# Output of a DFT surrogate for materials that may not exist

* Ba3RaNb2In2O12 (#164), temperature: 300: ML-DFT (r2SCAN) κL (avg., isotopically pure, 300 K, r2SCAN-BTE) 3.6 W/(m K)
* LiMgF5 (#4): ML-DFT (r2SCAN) κL (avg., isotopically pure, 300 K, r2SCAN-BTE) 2.60 W/(m K)
* RuPS (#14), for T = 300 K: ML-r²SCAN+rVV10 monoisotopic lattice thermal conductivity 44 W/(m K)
* Na2CdSnSe4 (#121), for T = 300 K: ML-DFT (r2SCAN) monoisotopic lattice thermal conductivity 0.86 W/(m K)
* C12H17ClFNO (#4), for T = 300 K: ML-DFT (r2SCAN) monoisotopic lattice thermal conductivity 1.21 W/(m K)
* NaGdCoWO6 (#4), for T = 300 K: ML-r²SCAN+U monoisotopic lattice thermal conductivity 3.5 W/(m K)
* YGa2N3 (#33): ML-r²SCAN+rVV10 κL (avg., isotopically pure, 300 K, r2SCAN-BTE) 11.3 W/(m K)
* Cd2BeS3 (#9): ML-r²SCAN+rVV10 κL (avg., isotopically pure, 300 K, r2SCAN-BTE) 5.8 W/(m K)